Calculated results with some random noise added

approximate HSE run on α-aluminium oxide in R-3c, No. 167, (La_Al–V_Al) defect complex (remark: La_Al–v_Al(-3) may not be converged; La_Al–v_Al can rearrange into a lower defect; v_Al can rearrange into a lower defect) finished: Eb for La_Al^× + V_Al′′′ ⇌ (La_Al–V_Al)′′′ (positive means attraction) = 0.19 eV
approximate HSE run on 4H-carborundum, Be_Si defect finished: double acceptor level (2-/-) above Ev = 1.59 eV
approximate HSE run on HfO2 in Pca21, La on Hf's site next to Y on Hf's site finished: Eb for La_Hf′ + Y_Hf′ ⇌ (La_Hf–Y_Hf)′′ (positive means attraction) = -0.16 eV